Estimated by a model fitted to DFT

At the ML-estimated r²SCAN+rVV10 level, Zr2Ni(211) [I4/mcm]/NaHoS2(10-14) [R-3m] (remark: this method failed a lab check: work of separation) shows a work per unit area to separate the interface into two free surfaces of 1.61 J/m².
According to ML-estimated r²SCAN+rVV10, TbZn(100) [Pm-3m]/FeNi3(111) [Pm-3m] has a work per unit area to separate the interface into two free surfaces of 3.75 J/m².
According to ML-estimated r²SCAN+rVV10, NbIr3(111) [Pm-3m]/BaMoO3(111) [Pm-3m] has a work per unit area to separate the interface into two free surfaces of 4.19 J/m².
According to ML-estimated r²SCAN+rVV10, LaRh2(100) [Fd-3m]/MgPd(111) [Pm-3m] has a work per unit area to separate the interface into two free surfaces of 2.89 J/m².
According to ML-estimated r²SCAN+rVV10, ThO2(111) [Fm-3m]/InSe(0001) [R3m] has a work per unit area to separate the interface into two free surfaces of 0.5 J/m².
At the ML-estimated r²SCAN+rVV10 level, Pm-3m Ti3AlN(100) on Im-3m Fe(100) shows a work per unit area to separate the interface into two free surfaces of 5.44 J/m².
According to ML-estimated r²SCAN+rVV10, I41/amd TbPO4(100) on P63/mmc MoTe2(0001) has a work per unit area to separate the interface into two free surfaces of 0.35 J/m².
According to ML-estimated r²SCAN+rVV10, Sr(001) on top of ZnGa2O4(001) (remark: this method failed a lab check: a work of adhesion's change between two substrates) has a reversible work per unit area to separate the interface into two free surfaces of 1.69 J/m².
At the ML-estimated r²SCAN+rVV10 level, Ibam Ti6Ge5(010) on Cmcm Y3Ge4(001) shows a work per unit area to separate the interface into two free surfaces of 2.05 J/m².
At the ML-estimated r²SCAN+rVV10 level, Sb(0001) on top of WSi2(110) (remark: this method has passed no lab check, and failed one on pairs that react) shows a reversible work per unit area to separate the interface into two free surfaces of 1.46 J/m².
At the ML-estimated r²SCAN+rVV10 level, Pt3Sn(111) on top of MoB2(01−12) (remark: this method has passed no lab check, and failed one on pairs that react) shows a reversible work per unit area to separate the interface into two free surfaces of 3.44 J/m².
At the ML-estimated r²SCAN+rVV10 level, Pd5B2(100) [C2/c]/Ru(10-10) [P6_3/mmc] shows a work per unit area to separate the interface into two free surfaces of 4.16 J/m².